Estimates, from a fitted model

# ML-estimated thermal conductivity [W m⁻¹ K⁻¹]; ML-estimated rigidity modulus [GPa]; ML-estimated enthalpy of formation [eV/atom]; ML-estimated incompressibility [GPa]; ML-estimated mean atomic volume [Å³]
Al₀.₈In₀.₂Sb = 10.0, 28.2, -0.23, 54, 30
Sr3PN = 2.09, 39.9, -1.03, 56, 25
Sn₀.₉₇In₀.₀₃S = 1.25, 20.2, -0.51, 33.1, 25
Sm0.97Ce0.03S = 11.6, 39.9, -2.26, 62, 23
Sc₀.₇₃Yb₁.₂₇Si₂O₇ = 4.19, 69, -3.51, 157, 12.2
YbCr₄Si₈ (I4/mmm) = 6.6, 124, -0.35, 155, 13.3
Tb₅Mg₄S₂ = 8.5, 30.5, -0.88, 59, 25
Co₂Sn₃S₃ = 4.83, 58, -0.44, 95, 18.8
Cs₆Li₃GaSb₄ = 0.57, 7.8, -0.61, 16.6, 38
ReO4 = 3.54, 10.5, -1.37, 15.8, 15.7
Ti₃N₄ = 7.1, 153, -1.55, 252, 9.6
Ba₀.₀₃Ti₀.₉₇₇S₂ = 4.06, 27.8, -1.45, 45.4, 19.6
Sr6Nb2O11 = 1.88, 56, -3.18, 103, 15.1
Tl₂B₂S₇ = 1.06, 10.5, -0.37, 20.6, 22
Ti₀.₉₅₆₆Ge₀.₀₅₀₃S₂ (P-3m1) = 4.55, 28.3, -1.41, 45.5, 19.2
Y₀.₀₃La₀.₉₇N₀.₉₄ = 3.83, 62, -1.59, 120, 18.4
HfH₂SeO₆ = 2.55, 30.0, -1.77, 54, 11.8
AuVSe4 = 1.66, 16.8, -0.40, 30.3, 23
InAs₀.₁₆Sb₀.₈₄ = 5.5, 23.1, -0.16, 49.3, 33
CuMnBi₄Se₈ = 0.70, 17.9, -0.40, 45.7, 26
La6Fe25O27 (Pm-3m) = 2.96, 54, -1.88, 133, 11.8
Ca₃Si₂Sb₄ = 2.51, 25.5, -0.70, 42.7, 29
PbS2 = 1.46, 24.9, -0.36, 56, 24
LiY0.4Lu0.6F4 = 4.11, 36.4, -4.04, 85, 11.7